strontium (001) bonded to rhombohedral trifluoride-type aluminum fluoride (11−20) was studied in ML-r2SCAN+rVV10 (remark: this method failed a lab check), where its reversible work per unit area to separate the interface into two free surfaces equals 0.93 J m⁻².
Within ML-r2SCAN+rVV10, magnesium (0001) bonded to Ca-terminated orthorhombic perovskite-type calcium zirconate (010) (remark: this method failed a lab check) is found to have a reversible work per unit area to separate the interface into two free surfaces of 0.81 J m⁻².
Within ML-r2SCAN+rVV10, niobium (110) bonded to Ta-terminated 211 MAX-type Ta₂AlC (0001) (remark: this method failed a lab check) is found to have a reversible work per unit area to separate the interface into two free surfaces of 5.00 J m⁻².
Within ML-r2SCAN+rVV10, Rh(111) on PdCoO2(01−11) (delafossite structure) (remark: this method failed a lab check) is found to have a reversible work per unit area to separate the interface into two free surfaces of 2.60 J m⁻².
gold (001) bonded to anti-rutile-type dititanium nitride (101) was studied in ML-r2SCAN+rVV10 (remark: this method failed a lab check), where its reversible work per unit area to separate the interface into two free surfaces equals 3.22 J m⁻².
Within ML-r2SCAN+rVV10, nickel (111) bonded to B-type pentoxide-type niobium pentoxide (110) (remark: this method failed a lab check) is found to have a reversible work per unit area to separate the interface into two free surfaces of 1.35 J m⁻².
copper (001) bonded to Mo-terminated rhombohedral MoB2-type molybdenum diboride (0001) was studied in ML-r2SCAN+rVV10 (remark: this method failed a lab check), where its reversible work per unit area to separate the interface into two free surfaces equals 4.14 J m⁻².
vanadium (110) bonded to monoclinic tungsten trioxide-type tungsten trioxide (010) was studied in ML-r2SCAN+rVV10 (remark: this method failed a lab check), where its reversible work per unit area to separate the interface into two free surfaces equals 3.12 J m⁻².
Within ML-r2SCAN+rVV10, Pb(001) on Si3N4(0001) (β-silicon nitride structure) (remark: this method failed a lab check) is found to have a reversible work per unit area to separate the interface into two free surfaces of 0.63 J m⁻².
Within ML-r2SCAN+rVV10, Mo(110) on TiSi2(010) (C54 structure) (remark: this method failed a lab check) is found to have a reversible work per unit area to separate the interface into two free surfaces of 4.31 J m⁻².
aluminum (111) bonded to orthorhombic perovskite-type lanthanum scandate (100) was studied in ML-r2SCAN+rVV10 (remark: this method failed a lab check), where its reversible work per unit area to separate the interface into two free surfaces equals 1.28 J m⁻².
lead (111) bonded to β-NaFeO2-type magnesium silicon nitride (100) was studied in ML-r2SCAN+rVV10 (remark: this method failed a lab check), where its reversible work per unit area to separate the interface into two free surfaces equals 1.02 J m⁻².
Within ML-r2SCAN+rVV10, nickel monoaluminide (110) bonded to ilmenite-type magnesium titanate (0001) (remark: this method failed a lab check) is found to have a reversible work per unit area to separate the interface into two free surfaces of 0.93 J m⁻².
Within ML-r2SCAN+rVV10, molybdenum (110) bonded to TaN-terminated ε-Fe2N-type ditantalum nitride (10−11) (remark: this method failed a lab check) is found to have a reversible work per unit area to separate the interface into two free surfaces of 3.81 J m⁻².
Within ML-r2SCAN+rVV10, gold (001) bonded to Si-terminated A15-type trimolybdenum silicide (110) (remark: this method failed a lab check) is found to have a reversible work per unit area to separate the interface into two free surfaces of 2.76 J m⁻².
thallium (0001) bonded to orthorhombic perovskite-type lanthanum indate (010) was studied in ML-r2SCAN+rVV10 (remark: this method failed a lab check), where its reversible work per unit area to separate the interface into two free surfaces equals 1.64 J m⁻².